Estimates, from a fitted model

compound | ML-estimated bandgap [eV]
Gd9Tl2W3O18F15 3.8
NaSb0.97Br0.03F6 4.4
BaSc2B2Se7 (#155) 1.7
Hg2Zn2Fe3Te7 0.71
BaSiAg2O4 2.7
CsNaGa2Se4 2.7
CrAs2Br0.6I1.4O11 2.5
Sm2TeSe2 1.6
Yb1.96Y0.04MgO4 4.4
NbSiHO5 (#15) 4.1
Al0.6Co0.4PO4 4.1
KCu4(BO3)3 2.2
Be0.1Cd0.9Se (beryllium cadmium selenide) 1.9
Ag2Mo0.25W0.75O4 (silver molybdenum tungsten oxide) 3.2
BeSe0.9S0.1 3.9
In0.6Al0.4N 2.4